Surrogate-model predictions

* Pm-3m CsPbBr3(100) on F-43m CuBr(110): surrogate r²SCAN+rVV10 work of separation 0.31 J/m²
* Fm-3m PtIn2(110) on R-3m CdCN2(01-12): surrogate r²SCAN+rVV10 (remark: this method failed a lab check: work of separation) work of separation 0.68 J/m²
* Cmcm Hf3AlN(001)/Pnma TiSi(001) stack: surrogate r²SCAN+rVV10 work of separation 2.91 J/m²
* P4/nmm SmSF(001)/Fm-3m MgS(100) stack: surrogate r²SCAN+rVV10 work of separation 0.34 J/m²
* CuPd(110) on TiSi2(111) (C54 structure): surrogate r²SCAN+rVV10 (remark: this method has passed no lab check, and failed one on pairs that react) work of separation 3.35 J/m²
* Be(0001)/SrO-ended SrTiO3(001) stack: surrogate r²SCAN+rVV10 (remark: this method failed a lab check: a work of adhesion's change between two substrates) work of separation 1.04 J/m²
* P2/c InNbO4(010)/Pm-3m CsPbF3(110) stack: surrogate r²SCAN+rVV10 work of separation 0.82 J/m²
* P21/m Zn3Mo2O9(001)/I4/mmm Ba4Sb2O(001) stack: surrogate r²SCAN+rVV10 work of separation 1.26 J/m²
* Pb(001)/LaPO4(010) stack: surrogate r²SCAN+rVV10 (remark: this method failed a lab check: a work of adhesion's change between two substrates) work of separation 0.33 J/m²
* Pnma GeS(100)/P63mc CdSe(10-10) stack: surrogate r²SCAN+rVV10 work of separation 0.42 J/m²
* Pnma CaTiO3(100) on P-4m2 InGaSb2(100) [zincblende (110)]: surrogate r²SCAN+rVV10 work of separation 0.48 J/m²
* Cmcm BaPd(010)/Fm-3m YP(100) stack: surrogate r²SCAN+rVV10 work of separation 0.75 J/m²
* P3112 V6C5(0001)/P6322 BaAl2O4(0001) stack: surrogate r²SCAN+rVV10 (remark: this method failed a lab check: work of separation) work of separation 2 J/m²
* Fm-3m ZrB12(110)/P63/mcm Ti5Si3(10-10) stack: surrogate r²SCAN+rVV10 work of separation 5.26 J/m²
* Fm-3m Pt(111)/I-42d CuGaSe2(101) stack: surrogate r²SCAN+rVV10 (remark: this method failed a lab check: work of separation) work of separation 1.68 J/m²
* Ibam SiS2(100)/P-3m1 PtS2(0001) stack: surrogate r²SCAN+rVV10 work of separation 0.15 J/m²